Machine-learning estimates, not calculations

Crystal  Space group  System  Functional  Remark  Result
ZnSe  -  interstitial Co atoms, q = +2, zinc-blende  estimated r2SCAN  -  migration barrier 0.41 eV
HfZrO4  Pc  single Ca atom replacing Hf as a nearest neighbour of the W-on-Hf substitution, an ordered alloy  ML-predicted HSE06  shallow levels aren't counted  -3/-5 level below the conduction band minimum 0.32 eV
zinc-blende CdTe  F-43m  Y_Cd substitution beside Hf on the Cd site  estimated HSE06  -  equilibrium binding energy at the valence band's top -0.5 eV
rutile SnO2  -  B-on-Sn substitution directly beside As at a site normally held by Sn  ML-HSE06  -  binding energy when E_F lies at mid-gap 0.63 eV
α-Al2O3  -  substitutional Li on the Al site paired with the Ni_i defect at nearest-neighbour distance  ML-estimated HSE06  shallow levels aren't counted  ε(+1/0) above the valence band maximum 1.71 eV
BN  P63/mmc  K atom at an interstitial site in the +1 charge state, hexagonal  surrogate r2SCAN  -  migration barrier 0.29 eV
cubic In2O3  -  W-on-In substitution paired with the Hf_In substitutional defect at nearest-neighbour distance  estimated HSE06  -  Fermi-level-dependent binding energy at the host's own trapped hole's level -0.91 eV
α-quartz SiO2  -  As on the O sublattice adjacent to the Sn-on-Si substitution  ML-HSE06  -  binding energy (attraction positive) for As_O(0) + Sn_Si(0) → As_O–Sn_Si(0) 0.85 eV